Rough figures, taken from calculations and perturbed at random.

Estimated hole barrier for a Tl/BeTe (110) Schottky contact (remark: this method failed a lab check: a barrier's change between two contacts on one III–V crystal; this method failed a lab check: a barrier's change between two nitrides or other such compounds on Si or Ge) (approximate r2SCAN with HSE06 band edges): about 0.11 eV.
The approximate r2SCAN with HSE06 band edges hole barrier for a-ZrO2 with a crystalline Nb3ScN4 metal gate, with 2 interfacial O atoms per nm² (remark: a learned potential made the glass; doubtful) is about 3.75 eV.
In the case of largely disordered Ca on amorphous Al2O3 with 7 O/nm² between them (remark: a learned potential made the glass; doubtful), the hole barrier from approximate r2SCAN with HSE06 band edges is about 5.9 eV.
We consider a-HfO2 with a largely disordered ScTa metal gate (remark: a learned potential made the glass; doubtful), for which the approximate r2SCAN with HSE06 band edges hole barrier is 4.15 eV.
Based on approximate r2SCAN+rVV10 with HSE06 band edges, the hole barrier for Pm-3m TiRu(110) on Pnma YF3(010) (remark: this method failed a lab check: a barrier's change between two metals on one substrate) is estimated at 7.2 eV.
In the approximate r2SCAN+rVV10 with HSE06 band edges description of Fm-3m PtSn2 (111)/Fd-3m C (111) (remark: this method failed a lab check: a barrier's change between two metals on one substrate), the hole barrier is 1.33 eV.
For P63/mmc Pm (0001)/Pnma YF3 (111) (remark: this method failed a lab check: a barrier's change between two metals on one substrate; 4f levels left out), the hole barrier expected from approximate r2SCAN+rVV10 with HSE06 band edges is 7.87 eV.
Method: approximate r2SCAN with HSE06 band edges; property: hole barrier; structure: crystalline Hf3TiN4 on amorphous Al2O3 with 4.5 O/nm² between them (remark: a learned potential made the glass; doubtful); value: 4.25 eV.
Evaluating the hole barrier for Pm-3m SrTl (111)/Fm-3m ZrO2 (111) (remark: this method failed a lab check: a barrier's change between two metals on one substrate) with approximate r2SCAN+rVV10 with HSE06 band edges gives about 4.5 eV.
The approximate r2SCAN+rVV10 with HSE06 band edges number for the hole barrier of Pm-3m LaCd (100)/I41/amd NbBO4 (110) (remark: this method failed a lab check: a barrier's change between two metals on one substrate) is 3.95 eV.
This section concerns R-3m PtTe (0001)/P-4m2 Si3Ge (210) [diamond structure (310)] (remark: this method failed a lab check: a barrier's change between two metals on one substrate), whose hole barrier in approximate r2SCAN+rVV10 with HSE06 band edges is about 0.60 eV.
